{"formula": "Hf₃Ca on a-ZrO₂", "xc": "ML-r2SCAN", "remark": "a learned potential made the glass", "unrelaxed work of separation [J m⁻²]": 3.55}
{"formula": "Pt₃Ga", "sg": "Pm3̄m, #221", "xc": "ML-r2SCAN", "elastic shear modulus [GPa]": 78}
{"formula": "PbTiO₃/LaScO₃ interface, (001) orientation, at the in-plane lattice constant of KTaO₃", "xc": "an ML model of a dielectric-dependent hybrid + spin-orbit coupling", "remark": "this method failed a lab check", "valence band offset of PbTiO₃ with respect to LaScO₃ [eV]": 1.05}
{"formula": "Nb4N5 on Si(001), with segregated Ag", "xc": "ML-r2SCAN", "interface energy per unit area [J m⁻²]": 1.54}
{"formula": "KHf₄Ta₂N₉", "sg": "P1̄, #2", "case": "neutral N vacancy defect, nitrogen-rich environment", "xc": "ML-r2SCAN", "ΔEf [eV]": 3.59}
{"formula": "Pt₃In₂As", "sg": "Cmcm, #63", "xc": "ML-r2SCAN", "bulk elastic modulus [GPa]": 137}
{"formula": "amorphous C53H30W17 at 2.347 g/cm³", "xc": "ML-r²SCAN+rVV10", "remark": "a learned potential made the glass", "Young's modulus [GPa]": 266}
{"formula": "BaCu₂O₃", "sg": "Cmmm, #65", "xc": "ML-HSE06", "high-frequency dielectric constant ε∞": 4.72}
{"formula": "Cs₃Cu₂CaF₉", "sg": "P4/mmm, #123", "xc": "ML-HSE06", "estimated bandgap [eV]": 3.64}
{"formula": "Tl4RuTi2O8", "sg": "C2/m", "xc": "ML-r²SCANh", "high-frequency dielectric constant ε∞": 5.73}
{"formula": "GeSn (Sn content 6.25%)/GaAsSb (Sb content 50%) interface, (001) orientation, at the in-plane lattice constant of Al₀.₆₈₇₅Ga₀.₃₁₂₅Sb", "xc": "ML-HSE06 + spin-orbit coupling", "remark": "this method failed a lab check", "conduction band offset of GaAs₀.₅Sb₀.₅ with respect to Ge₀.₉₃₇₅Sn₀.₀₆₂₅ [eV]": 0.43}
{"formula": "film of TiNi₂Ga on N-terminated diamond(100)", "xc": "ML-r²SCAN with HSE06 band edges", "remark": "this method failed a lab check", "n-type SBH [eV]": 3.51}
{"formula": "a-Ge₀.₆Zr₀.₄O₂/1L-WSe₂ insulator-semiconductor interface", "xc": "ML-r²SCAN with hybrid band edges", "remark": "a learned potential made the glass; this method failed a lab check", "conduction band offset (CBO, Ge₀.₆Zr₀.₄O₂ relative to WSe₂) [eV]": 0.51}
{"formula": "P6/mmm BaAg5(11-21) on F-43m BN(100), fit 2", "xc": "ML-r²SCAN+rVV10 with HSE06 band edges", "remark": "this method failed a lab check", "n-type SBH [eV]": 2.98}
{"formula": "amorphous Bi₀.₉₂Al₀.₀₈O₁.₅", "xc": "ML-r²SCAN+rVV10", "remark": "a learned potential made the glass", "Young's modulus [GPa]": 42.7}
{"formula": "Mg2Ta3Mn3Zn6O20", "sg": "C2/m", "xc": "ML-r²SCAN+U", "remark": "without LO-TO splitting", "top zone-centre optical mode [1/cm]": 802}
{"formula": "GeCr2S4", "sg": "Fd-3m", "case": "Cr and Ge on each other's sites, charge: 0", "xc": "ML-r2SCAN", "swap energy ΔE_swap for two nearby atoms [eV]": 1.56}
{"formula": "Hg2Ir2SeS4", "sg": "P-1", "case": "C on S's site, in the growth that favours it most", "xc": "ML-r²SCAN with HSE06 band edges", "remark": "further charges may be stable", "midgap formation energy [eV]": 3.89}
{"formula": "Eu₃In₄N₂", "sg": "C2/m, #12", "xc": "ML-HSE06", "formation energy from the elements [eV atom⁻¹]": -0.63}
{"formula": "BaSr₂Ni", "sg": "Cmcm, #63", "xc": "ML-r2SCAN", "remark": "without LO-TO splitting", "top zone-centre optical mode [1/cm]": 149}
{"formula": "SrCa₂Co₃Si₃", "sg": "Amm2, #38", "xc": "ML-r2SCAN", "bulk elastic modulus [GPa]": 59}
{"formula": "cubic Ca(110)/orthorhombic CaNb₂O₄(010) interface", "xc": "ML-r²SCAN+rVV10 with HSE06 band edges", "remark": "this method failed a lab check", "n-type SBH [eV]": 1.39}
{"formula": "SnBi", "sg": "P4/mmm, #123", "xc": "ML-r²SCAN+rVV10, from the Fermi surface", "average Drude plasma frequency [eV]": 8.73}
{"formula": "Y2In on ZnS(110)", "xc": "ML-r2SCAN", "interface energy per unit area [J m⁻²]": -2.32}